ScN(100) [Fm-3m] on PbTi3O7(001) [P21/m]; ML-r2SCAN+rVV10 (remark: this method failed a lab check); work of separation: 1.42 J/m²
ZrSe3(001) [P21/m] on MgSe2(100) [Pa-3]; ML-r2SCAN+rVV10 (remark: this method failed a lab check); work of separation: 0.28 J/m²
LaH2(111) [Fm-3m] on FeSe2(101) [Pnnm]; ML-r2SCAN+rVV10 (remark: this method failed a lab check); work of separation: 1.88 J/m²
NbN(10-10) [P-6m2] on FePt(001) [P4/mmm]; ML-r2SCAN+rVV10 (remark: this method failed a lab check); work of separation: 3.52 J/m²
P42/mnm IrO2(100) on Cmc21 SrBi2Ta2O9(100); ML-r2SCAN+rVV10 (remark: this method failed a lab check); work of separation: 2.44 J/m²
TaN(10-10) [P-6m2] on Ho(10-10) [P63/mmc], coincidence cell 3; ML-r2SCAN+rVV10 (remark: this method failed a lab check); work of separation: 3.15 J/m²
LaZn(110) [Pm-3m] on YGa2(10-11) [P6/mmm]; ML-r2SCAN+rVV10 (remark: this method failed a lab check); work of separation: 2.07 J/m²
Li(110) [Im-3m] on Sr3SiO(100) [Pnma]; ML-r2SCAN+rVV10 (remark: this method failed a lab check); work of separation: 0.79 J/m²
InGaO3(11-20) [P63/mmc] on Si3N4(10-10) [P31c]; ML-r2SCAN+rVV10 (remark: this method failed a lab check); work of separation: 2.67 J/m²
SrIn2P2(0001) [P63/mmc] on ScAlO3(110) [Pnma]; ML-r2SCAN+rVV10 (remark: this method failed a lab check); work of separation: 1.06 J/m²
NbRu(101) [P4/mmm] on LaMg3(111) [Fm-3m]; ML-r2SCAN+rVV10 (remark: this method failed a lab check); work of separation: 2.82 J/m²
CdS(11-20) [P63mc] on CaPdF6(01-12) [R-3]; ML-r2SCAN+rVV10 (remark: this method failed a lab check); work of separation: 0.50 J/m²